A fitted model's guesses for materials that may not exist

## Ti₂N/AlGaN₂(0001) contact
ML-r²SCAN with HSE06 band edges results
remark: this method failed a lab check
Ec − EF at the interface: 1.2 eV

## ZrNi₃/Si(001) contact, with Er segregated at the interface
ML-r²SCAN with HSE06 band edges results
remark: this method failed a lab check; 4f levels left out
Ec − EF at the interface: 0.3 eV

## Ti₃SiC₂/β-Ga₂O₃(-201) contact
ML-r²SCAN with HSE06 band edges results
remark: this method failed a lab check
Ec − EF at the interface: -0.4 eV

## Ti₂Cu₃/InAs(001) contact
ML-r²SCAN with HSE06 band edges results
remark: this method failed a lab check
Ec − EF at the interface: -0.4 eV